# Learned estimates of DFT results for materials that may not exist (not first-principles results)

Calculations on the hafnium selenide Hf3Se2 (space group I4/mmm) with ML-PBEsol with spin–orbit coupling yield an intrinsic resistivity at 300 K of 29 μΩ·cm.
Calculations on a film of Au (111) on bismite-structured Bi2O3 (−101) with ML-r2SCAN+rVV10 with HSE06 band edges yield an n-SBH of 2.1 eV.
With ML-r2SCAN, we obtain for a (3 1 -1)-oriented Ba2Y3GaCo9Ge8 surface (space group Cm) a vacuum work function of 3.5 eV.
With ML-r2SCAN, we obtain for the Ga_Ru + Ru_Ga antisite pair in La-Ru-Ga compound La5RuGa2 (space group Pbam) (charge: 0) an antisite pair formation energy (nearby sites) of 0.6 eV.
With ML-r2SCAN, we obtain for a (01-12)-oriented Sc2B2N surface (space group R-3m) a vacuum work function of 3.0 eV.
Calculations on Ge3SiS8 (space group P-42m) with ML-r2SCAN and r2SCAN+rVV10 yield a static dielectric constant of 8.
With ML-r2SCAN, we obtain for Rb3Ca2FeGe3O11 (space group P-1) (at 300 K) an isotopically pure lattice thermal conductivity of 1.5 W/m-K.
With ML-r2SCAN, we obtain for Ba2IrH5 (space group P-3) (remark: without LO-TO splitting) a highest phonon wavenumber at q = 0 (without LO–TO splitting) of 1847 1/cm.
Calculations on the rhombohedral TlErS2 (0001)/wurtzite-derived Zn2PN3 (100) heterojunction with ML-r2SCAN+rVV10 with HSE06 band edges (remark: 4f levels left out) yield a VBO (TlErS2 relative to Zn2PN3) of 1.6 eV.
With ML-r2SCAN with hybrid band edges, we obtain for a-B0.8P0.2O1.7 in contact with 4H-SiC (remark: a learned potential made the glass; this method failed a lab check) a conduction-edge offset (B0.8P0.2O1.7 relative to 4H-SiC) of 4.2 eV.
With ML-HSE06 with spin–orbit coupling, we obtain for In0.875Al0.125P/GaAs0.9375P0.0625 on AlAs(001) (remark: this method failed a lab check) a CBO (GaAs0.9375P0.0625 relative to In0.875Al0.125P) of 0.0 eV.
With ML-r2SCAN, we obtain for Cs2SrZn2O4 (space group C2/m) a conduction-band effective mass of 0.4 m0.
With ML-PBEsol, we obtain for the (010) surface of Mn2Pd6B (space group Cm) a surface energy σ of 1.8 J/m².
With ML-r2SCAN+rVV10, we obtain for a-Ti0.5Ge0.32Y0.18O1.228N0.454 (remark: a learned potential made the glass) a density ρ of 4.5 g/cm3.
Calculations on a (1 0 0)-oriented surface of bismuth copper zinc telluride Bi5CuZn10Te7 (space group Cm) with ML-BEEF-vdW, on RPBE's structures yield a Cl adsorption energy (BEEF-vdW) of -0.6 eV.
Calculations on the point defect O_Se in ZnSe2 (zinc diselenide) (space group I4/mcm) (in the growth that favours it most) with ML-r2SCAN+rVV10 with HSE06 band edges (remark: further charges may be stable) yield a formation energy ΔE_f with the Fermi level at the center of the bandgap of 1.3 eV.
With ML-HSE06 on a learned potential's paths, we obtain for Cr migration by the vacancy mechanism in ZnCr2Se4 (space group Cm) (charge: 2, path: the easiest) an activation energy for migration of 1.5 eV.
Calculations on the (010) surface of Zn5CN2 (space group P212121) with ML-RPBE yield an E_ad of C using RPBE of 3.3 eV.
Calculations on a (3 1 1)-oriented surface of sodium calcium nitride NaCaN2 (space group P4/mmm) with ML-r2SCAN yield a surface energy σ of 0.5 J/m².
With ML-optB86b-vdW, we obtain for the Mg-Ni-Zn compound MgNiZn (space group Imma) a formation energy per atom of -0.2 eV atom⁻¹.
With ML-HSE06, we obtain for the gadolinium mercury gallium sulfide Gd3HgGaS7 (space group P6_3) a high-frequency relative permittivity of 6.7.
With ML-r2SCAN+rVV10 with HSE06 band edges, we obtain for B2 NdCd (100)/cubic ZrO2 (111) (remark: this method failed a lab check; 4f levels left out) an n-SBH of 0.6 eV.
Calculations on In2Te (space group P63/mmc) with ML-r2SCAN yield an estimated bandgap energy of 0.0 eV.
Calculations on the point defect Va_Se in Mg2SiSe4 (space group P-3m1) with ML-HSE06 (remark: further charges may be stable) yield a transition level ε(+/0) measured from the VBM of 1.1 eV.